## C₁₁H₁₂F₂O₄ (space group C2)
ML-r2SCAN+SOC results
electronic band gap at the r2SCAN+SOC level: 4.02 eV

## Ag₂NaCoF₆ (space group P2₁/c)
ML-r2SCAN+U results
largest local spin moment inside an integration sphere: 3.07 Bohr magnetons